Estimated by a model fitted to DFT

formula, method, remark, work of separation [J/m²]
P63/mmc TaS2 (0001) on a Fdd2 Sr3P4 (010) substrate, surrogate r2SCAN+rVV10, this method failed a lab check: work of separation, 1.04
P63/mmc NiAs(10-10) on P-62m Pd2Si(11-21), surrogate r2SCAN+rVV10, -, 1.95
P63/mcm Hf5Si3(0001) on Pm-3m ZrIr3(100), surrogate r2SCAN+rVV10, -, 5.32
F-43m DyNiSb (110) on a F-43m CuI (110) substrate, surrogate r2SCAN+rVV10, -, 1.38
P63/mmc Hf2S (0001) on a F-43m TiNiSn (110) substrate, surrogate r2SCAN+rVV10, this method failed a lab check: work of separation, 3.79
Cd (0001)/ZnTiO3 (0001) (ilmenite structure), surrogate r2SCAN+rVV10, this method failed a lab check: a work of adhesion's change between two substrates, 0.8
Fm-3m HfN (100) on a R3m Ga3PO7 (11-20) substrate, surrogate r2SCAN+rVV10, this method failed a lab check: work of separation, 3.35
Pm-3n V3Si(100) on Fm-3m GeTe(100), surrogate r2SCAN+rVV10, this method failed a lab check: work of separation, 2.72
Fm-3m Al (110) on a Pm-3n Nb3Sn (110) substrate, surrogate r2SCAN+rVV10, -, 4.39
Pnnm CrB4 (001) on a P-3m1 SrMg2N2 (10-11) substrate, surrogate r2SCAN+rVV10, this method failed a lab check: work of separation, 1.53
Fm-3m RbI (110) on a Pca21 HfO2 (110) substrate, surrogate r2SCAN+rVV10, -, 0.74
Fm-3m LaTe (100) on a P-4m2 CdZnTe2 (100) [zincblende (110)] substrate, surrogate r2SCAN+rVV10, this method failed a lab check: work of separation, 0.76
P63/mmc Mg(10-10) on R-3m Ba3Nb2O8(01-12), surrogate r2SCAN+rVV10, this method failed a lab check: work of separation, 0.68
Pnma LaInO3 (001) on an Im-3 IrP3 (110) substrate, surrogate r2SCAN+rVV10, -, 1.3
Li (110)/V-terminated SrVO3 (001) (cubic perovskite structure), surrogate r2SCAN+rVV10, "this method has passed no lab check, and failed one on pairs that react", 2.18
Fm-3m HfO2 (111) on a F-43m GaN (111)B substrate, surrogate r2SCAN+rVV10, -, 3.08
P4mm BaTiO3 (110) on a Cmcm BaPdS2 (010) substrate, surrogate r2SCAN+rVV10, -, 0.89
P-31m CaSb2O6(10-12) on Pmc21 AlGaN2(100) [wurtzite (11-20)], surrogate r2SCAN+rVV10, -, 2.31
Im-3m Cr (110) on a Fm-3m TiN (100) substrate, surrogate r2SCAN+rVV10, -, 2.64
P63/mmc C (0001) on a P42/nmc HfO2 (001) substrate, surrogate r2SCAN+rVV10, this method failed a lab check: work of separation, 0.35
Be (0001)/WSi2 (110) (molybdenum disilicide structure), surrogate r2SCAN+rVV10, "this method has passed no lab check, and failed one on pairs that react", 2.89
C2/m CoGe(100) on P-6m2 NbN(10-10), surrogate r2SCAN+rVV10, -, 1.93
I-42m NiSi3P4(102) on R-3c PrAlO3(10-14), surrogate r2SCAN+rVV10, -, 1.04
Au (111)/In2O3 (0001) (corundum structure), surrogate r2SCAN+rVV10, this method failed a lab check: a work of adhesion's change between two substrates, 1.16